Machine-learning estimates, not calculations

RuGa₂(001) with a BaCu₂S₂(001) overlayer | ML-estimated r2SCAN+rVV10 | work of separation 2.14 J/m²
Cr₂AlC(0001) with a Li(110) overlayer | ML-estimated r2SCAN+rVV10 | work of separation 2.2 J/m²
SiO₂(110) (I-42d) with an Ir(110) overlayer | ML-estimated r2SCAN+rVV10 (remark: this method failed a lab check: work of separation) | work of separation 2.05 J/m²
HfSiO₄(101) with a Ti₃AlC₂(0001) overlayer | ML-estimated r2SCAN+rVV10 (remark: this method failed a lab check: work of separation) | work of separation 2.1 J/m²
Na₂O(111)/Cu(001) interface | ML-estimated r2SCAN+rVV10 (remark: this method failed a lab check: a work of adhesion's change between two substrates) | work of separation 0.57 J/m²
BaTe(100) with an In(110) overlayer | ML-estimated r2SCAN+rVV10 (remark: this method failed a lab check: work of separation) | work of separation 0.48 J/m²
LaB₆(111) with a ScAl₃(110) overlayer | ML-estimated r2SCAN+rVV10 | work of separation 1.71 J/m²
F-43m NiMnSb(110) on C2/m Ni3Sn4(001) | ML-estimated r2SCAN+rVV10 | work of separation 2.17 J/m²
TiO₂(100) (P4₂/mnm) with a Ti₃Al(10-10) overlayer | ML-estimated r2SCAN+rVV10 (remark: this method failed a lab check: work of separation) | work of separation 3.35 J/m²
YFeO₃(110) with a Mg(0001) overlayer | ML-estimated r2SCAN+rVV10 (remark: this method failed a lab check: work of separation) | work of separation 1.84 J/m²
P-3m1 PdTe2(0001) on R-3m Pt3Te4(0001) | ML-estimated r2SCAN+rVV10 | work of separation 0.67 J/m²
In₄Te₃(010) with a HoHg(111) overlayer | ML-estimated r2SCAN+rVV10 (remark: this method failed a lab check: work of separation) | work of separation 1.74 J/m²
Pm-3m Ti3AlN(110) on F-43m InAs(110) | ML-estimated r2SCAN+rVV10 (remark: this method failed a lab check: work of separation) | work of separation 2.66 J/m²
Nb₂GaC(0001) with a LaRu₂(110) overlayer | ML-estimated r2SCAN+rVV10 | work of separation 4.5 J/m²
trigonal La₂O₃(01-11) with a LiPb(01-12) overlayer | ML-estimated r2SCAN+rVV10 (remark: this method failed a lab check: work of separation) | work of separation 0.65 J/m²
MgAu(100) with a PrCd(111) overlayer | ML-estimated r2SCAN+rVV10 | work of separation 2.34 J/m²
Fe(110) with a Cr(110) overlayer | ML-estimated r2SCAN+rVV10 | work of separation 5.76 J/m²
BeO(10-10) with a SrAl₄O₇(100) overlayer | ML-estimated r2SCAN+rVV10 | work of separation 0.98 J/m²
TbZn(110) with a TiN(100) overlayer | ML-estimated r2SCAN+rVV10 | work of separation 2.03 J/m²
Pt₂Si(101) with a TiW(111) [bcc (111)] overlayer | ML-estimated r2SCAN+rVV10 | work of separation 4.54 J/m²
AuZn(110) with a Cd(0001) overlayer | ML-estimated r2SCAN+rVV10 | work of separation 1.5 J/m²
Ni₂Si(100)/Re(0001) interface | ML-estimated r2SCAN+rVV10 (remark: this method has passed no lab check, and failed one on pairs that react) | work of separation 4.44 J/m²
P21/c MoO2(100) on R-3m Ba3P2O8(0001) | ML-estimated r2SCAN+rVV10 (remark: this method failed a lab check: work of separation) | work of separation 0.55 J/m²
hexagonal CdSe(11-20) with a ZrSi₂(010) overlayer | ML-estimated r2SCAN+rVV10 (remark: this method failed a lab check: work of separation) | work of separation 1.59 J/m²
AcH₂(110) with a FeRh(100) overlayer | ML-estimated r2SCAN+rVV10 | work of separation 1.86 J/m²
Sc₃InN(100) with an Ir₂P(100) overlayer | ML-estimated r2SCAN+rVV10 | work of separation 4.73 J/m²
F-43m NiMnSb(100) on F-43m ScAuSn(100) | ML-estimated r2SCAN+rVV10 (remark: this method failed a lab check: work of separation) | work of separation 2.34 J/m²
Os(10-10) with a Co₂FeGa(100) overlayer | ML-estimated r2SCAN+rVV10 | work of separation 5.45 J/m²
cubic CdSe(100) with a PrCd(100) overlayer | ML-estimated r2SCAN+rVV10 (remark: this method failed a lab check: work of separation) | work of separation 2.07 J/m²
Sc-terminated ScB₂(0001)/CuAu(101) interface | ML-estimated r2SCAN+rVV10 (remark: this method has passed no lab check, and failed one on pairs that react) | work of separation 3.44 J/m²
La₂SiO₅(10-1) with a Ti₅Te₄(100) overlayer | ML-estimated r2SCAN+rVV10 (remark: this method failed a lab check: work of separation) | work of separation 0.6 J/m²
CaI₂(0001) with a HfC(100) overlayer | ML-estimated r2SCAN+rVV10 (remark: this method failed a lab check: work of separation) | work of separation 0.25 J/m²